Estimated by a model fitted to DFT

ML-r2SCAN+rVV10 gives YAg(110)/Pt2B(0001) an ideal work of separation of 3.76 J m⁻². ML-r2SCAN+rVV10 predicts that K(110) on MoO2(010) (tugarinovite structure) (remark: this method has passed no lab check, and failed one on pairs that react) has an ideal work of separation of 1.4 J m⁻². ML-r2SCAN+rVV10 predicts that ScGe2(021)/Nb5Se4(100) has an ideal work of separation of 1.11 J m⁻². ML-r2SCAN+rVV10 predicts that TiAl3(001)/K(100) has an ideal work of separation of 0.89 J m⁻². ML-r2SCAN+rVV10 predicts that Mg(0001)/YTaO4(001) (remark: this method failed a lab check: work of separation) has an ideal work of separation of 0.86 J m⁻². ML-r2SCAN+rVV10 gives Pt2B(0001)/WC(10-10) an ideal work of separation of 3.6 J m⁻². ML-r2SCAN+rVV10 gives Sn(110)/Bi4Te3(10-11) (remark: this method failed a lab check: work of separation) an ideal work of separation of 0.73 J m⁻². ML-r2SCAN+rVV10 gives Sr3SnO(100)/Sr3BiN(100) (remark: this method failed a lab check: work of separation) an ideal work of separation of 1.09 J m⁻². ML-r2SCAN+rVV10 predicts that ZnCr2O4(100)/Li3TaO4(001) has an ideal work of separation of 1.68 J m⁻². ML-r2SCAN+rVV10 gives R-3m PtCoO2(01-12) on P-421m BaS3(101) (remark: this method failed a lab check: work of separation) an ideal work of separation of 0.89 J m⁻². ML-r2SCAN+rVV10 predicts that La3TaO7(100)/SmSF(001) has an ideal work of separation of 0.71 J m⁻². ML-r2SCAN+rVV10 gives Pnma SrTa2O6(100) on Cc Cu2GeSe3(010) an ideal work of separation of 0.9 J m⁻². ML-r2SCAN+rVV10 gives CuAu(110)/Ta2AlC(0001) an ideal work of separation of 4.53 J m⁻². ML-r2SCAN+rVV10 predicts that I4/mmm Pa(110) on Pnma SrHfO3(001) (remark: this method failed a lab check: work of separation) has an ideal work of separation of 2.19 J m⁻². ML-r2SCAN+rVV10 predicts that YMg(111)/SrSi6N8(010) (remark: this method failed a lab check: work of separation) has an ideal work of separation of 2.31 J m⁻². ML-r2SCAN+rVV10 gives Fe(111)/TiS2(0001) (remark: this method failed a lab check: work of separation) an ideal work of separation of 1.86 J m⁻². ML-r2SCAN+rVV10 predicts that CuAu(001)/PrOI(001) (remark: this method failed a lab check: work of separation) has an ideal work of separation of 0.54 J m⁻². ML-r2SCAN+rVV10 predicts that Pd2B(010)/KO(110) (remark: this method failed a lab check: work of separation) has an ideal work of separation of 1.21 J m⁻². ML-r2SCAN+rVV10 predicts that Ir(111) on ZnF2(110) (rutile structure) (remark: this method failed a lab check: a work of adhesion's change between two substrates) has an ideal work of separation of 0.69 J m⁻². ML-r2SCAN+rVV10 predicts that TiGe2(001)/ZnO(0001)B (remark: this method failed a lab check: work of separation) has an ideal work of separation of 1.87 J m⁻². ML-r2SCAN+rVV10 gives CoSi(110)/FeNi(100) an ideal work of separation of 4.25 J m⁻². ML-r2SCAN+rVV10 predicts that β-Co(111)/SiO2(101) (P41212) (remark: this method failed a lab check: work of separation) has an ideal work of separation of 2.19 J m⁻². ML-r2SCAN+rVV10 predicts that Fm-3m Al(111) on P6/mmm La10Si8O3(10-10) has an ideal work of separation of 1.78 J m⁻². ML-r2SCAN+rVV10 gives Pd(001) in contact with ThO2(111) (remark: this method failed a lab check: a work of adhesion's change between two substrates) an ideal work of separation of 1.37 J m⁻².